Estimates, from a fitted model

For each compound: ML-estimated Young modulus [GPa]; ML-estimated microhardness [GPa]
Cu2Ga0.2Ge0.8Se3 = 59 2.63
Li3Sn = 49 1.94
C6Ni23 = 190 6.2
SiTa = 300 13.7
Hf0.93V0.07C = 430 29.3
Au66Sm = 74 1.13
In2O7Sm2Zn = 160 8.7
Er0.667Dy0.667Lu0.667Si1.4Ge0.6O7 = 180 9.1
ClCr2 = 80 3.20
Nd3BWSe9 = 55 2.83
DyFe1.3Mn0.7 = 110 4.67
Ag2Te0.98O0.02 = 40 0.333
Ba0.39K0.61Fe2P2 = 120 5.6
Hf0.52V0.48B2 = 551 22.8
Ti0.9W0.1C = 480 31.4
Te0.51Se0.49 = 38 0.93
Al1.02Mn0.0834Fe0.7506Cu0.146 = 210 5.9
HfRhSb = 180 7.7
In3Se6Tb = 55 2.06
CeHg4 = 52 1.08
La3P5 = 100 5.4
Hf0.2Ni0.8P2 = 220 10.6
Ti0.6Al0.4N0.98 = 450 22.4
Ir2TiV = 300 7.5
Nb0.8Co2.2 = 260 8.3
Dy3Nb0.11Ta0.89O7 = 210 9.0
TaFe1.79V0.21 = 270 15.3
Co0.8Mn0.2 = 210 2.28
Ni5S8 = 130 5.2
Sr0.92Ni4Sb6.6Ge5.4 = 120 6.6
BrGe10H7N2 = 36 2.44
Ta6Fe6.25Mn0.75 = 270 14.0